# Estimates from a network trained on simulations for possibly hypothetical materials (not simulated directly)

[ML-r²SCAN] Ni3Ga7 (Im-3m), (100) surface: half the trace of the surface stress tensor (tensile positive) = 0.26 N/m
[ML-r²SCAN] LiNbO3 (P4/mbm), (101) surface: half the trace of the surface stress tensor (tensile positive) = -0.63 N/m
[ML-r²SCAN] (021) orthorhombic Ga₂PtFe surface (Cmcm, orthorhombic): half the trace of the surface stress tensor (tensile positive) = 2.44 N/m
[ML-r²SCAN] (101̄) monoclinic SiSb₄Te₄Mo₄Pd₁₀ surface (C2/m, monoclinic): half the trace of the surface stress tensor (tensile positive) = 0.86 N/m